Estimates for ideal, clean interfaces

1. cubic ThN(100)/tetragonal AgTcO<sub>4</sub>(001): ML-predicted r2SCAN+rVV10 (remark: this method failed a lab check: work of separation) separation work 4.44 J/m²
2. R-3m Ti8C5(01-12) on P42/mnm RuO2(110): ML-predicted r2SCAN+rVV10 separation work 6.51 J/m²
3. cubic TiRu(110)/rhombohedral Bi(0001): ML-predicted r2SCAN+rVV10 separation work 1.89 J/m²
4. cubic TiRu(110)/bcc Mo(100): ML-predicted r2SCAN+rVV10 separation work 4.87 J/m²
5. I4/mmm MoSi2(101) on I41md NbP(001): ML-predicted r2SCAN+rVV10 separation work 4.11 J/m²
6. cubic CoSi<sub>2</sub>(111)/orthorhombic Ru<sub>5</sub>Si<sub>3</sub>(010): ML-predicted r2SCAN+rVV10 separation work 3.72 J/m²
7. cubic LuS(100)/tetragonal Hf<sub>2</sub>Si(211): ML-predicted r2SCAN+rVV10 separation work 1.79 J/m²
8. Ir(111) on LaInO3(001) (orthorhombic perovskite structure): ML-predicted r2SCAN+rVV10 (remark: this method failed a lab check: a work of adhesion's change between two substrates) ideal work of separation (W<sub>sep</sub>) 1.89 J/m²
9. cubic Nb<sub>3</sub>Ge(110)/trigonal SiO<sub>2</sub>(10-10): ML-predicted r2SCAN+rVV10 (remark: this method failed a lab check: work of separation) separation work 3.19 J/m²
10. I4/mmm NbGa3(001) on Fd-3m HfW2(111): ML-predicted r2SCAN+rVV10 separation work 4.86 J/m²
11. tetragonal TiGa<sub>3</sub>(001)/tetragonal Zr<sub>3</sub>Si(100): ML-predicted r2SCAN+rVV10 separation work 3.27 J/m²
12. Im-3m Li(111) on P63/mmc SrCuAs(0001): ML-predicted r2SCAN+rVV10 (remark: this method failed a lab check: work of separation) separation work 1.27 J/m²
13. trigonal MgBr<sub>2</sub>(0001)/rhombohedral RbHoS<sub>2</sub>(11-20): ML-predicted r2SCAN+rVV10 separation work 0.22 J/m²
14. niobium monoxide-structured NbO(110) with an In(101) overlayer: ML-predicted r2SCAN+rVV10 (remark: this method has passed no lab check, and failed one on pairs that react) ideal work of separation (W<sub>sep</sub>) 2.15 J/m²
15. cubic FeSi(110)/cubic Ar(100): ML-predicted r2SCAN+rVV10 separation work 0.18 J/m²
16. δ-UO<sub>3</sub>(100)/cubic GaAs(100): ML-predicted r2SCAN+rVV10 separation work 1 J/m²
17. pyrochlore Bi<sub>2</sub>Ru<sub>2</sub>O<sub>7</sub>(111)/hexagonal ZnO(0001)A: ML-predicted r2SCAN+rVV10 (remark: this method failed a lab check: work of separation) separation work 1.85 J/m²
18. hexagonal MnBi(10-10)/orthorhombic CuTe(001): ML-predicted r2SCAN+rVV10 separation work 0.26 J/m²
19. hexagonal NbSi<sub>2</sub>(10-11)/rock-salt KI(100): ML-predicted r2SCAN+rVV10 (remark: this method failed a lab check: work of separation) separation work 0.35 J/m²
20. C2/m TaAs2(10-1) on P63/mmc AuSn(10-11): ML-predicted r2SCAN+rVV10 separation work 1.22 J/m²
21. B2 TbMg(110)/antifluorite Mg<sub>2</sub>Si(111): ML-predicted r2SCAN+rVV10 (remark: this method failed a lab check: work of separation) separation work 1.22 J/m²
22. zircon-type HfSiO<sub>4</sub>(110)/cubic CaTe(100): ML-predicted r2SCAN+rVV10 separation work 0.5 J/m²
23. cubic YIr<sub>2</sub>(100)/hexagonal Sm(0001): ML-predicted r2SCAN+rVV10 separation work 3.56 J/m²
24. hexagonal V<sub>2</sub>AlC(0001)/trigonal GaPO<sub>4</sub>(0001): ML-predicted r2SCAN+rVV10 (remark: this method failed a lab check: work of separation) separation work 3.05 J/m²